Surrogate-model predictions

wurtzite GaN, Fe interstitial and F at a site normally held by N on neighbouring sites
functional: ML-predicted HSE06
remark: shallow levels aren't counted
+3/+2 charge-state transition energy above the VBM: 1.17 eV

wurtzite AlN, substitutional Y on the Al site paired with the O-on-N substitution at nearest-neighbour distance
functional: estimated HSE06
charge-conserving binding energy for O_N(+1) + Y_Al(0) → O_N–Y_Al(+1): 0.54 eV